Please note that all values here are machine-learned estimates of the indicated method's results, not actual calculations or measurements. Some random noise has been added.

In ML-estimated r2SCAN, the bulk-to-interface transfer energy (dopant energy at the best interface site minus that in the semiconductor) associated with an extra Ti atom between lattice sites at the interface between Ti and Si(110) (remark: an idealized interface) is -3.1 eV.
The predicted pairing energy for neutral defects (positive means attraction) for the complex formed by copper on a lattice site and arsenic on a lattice site (Cu_Ge–As_Ge) in germanium, using ML-estimated HSE06, is about 1.4 eV.
For a system consisting of vanadium on Ge's site next to interstitial Ru in zinc-blende SiGe (F-43m, an ordered alloy), the ML-estimated HSE06 E$_b$ (neutral pair from neutral constituents, positive if bound) is 1.71 eV.
For the Lu/Si(111) interface with a single As atom replacing Si (remark: an idealized interface), we find the ML-estimated r2SCAN dopant segregation energy to be -1.28 eV.
Estimated binding energy (positive if they attract) (between neutral defects) for a nearest-neighbor Cr_i–Au_i pair in zincblende Si0.5Ge0.5 (long-range-ordered alloy) (ML-estimated HSE06): 0.8 eV.
The ML-estimated r2SCAN prediction for the best-site segregation energy (interface minus semiconductor interior) of the P_Si substitutional defect in the interfacial region of FeCo$_{2}$Si/Si(110) (remark: an idealized interface) is about -1.0 eV.
The interstitial detachment energy (cost of moving the added interstitial far from the cluster, all species neutral) obtained with ML-estimated HSE06 for a single BV defect in silicon after capturing an interstitial Ni atom is 3.50 eV.
Property: complex binding energy (neutral defects, positive if bound); system: Si on O's site next to interstitial H in HfO2 (Pca21); ML-estimated HSE06 value: about 2.6 eV.
Using ML-estimated r2SCAN+rVV10, we find that the relaxed work of separation for Ir(111) on Ti-terminated Ti$_{2}$AlN(0001) with 1/4 ML of B where the two meet (remark: this method has passed no lab check, and failed one on pairs that react) is 6.2 J m⁻².
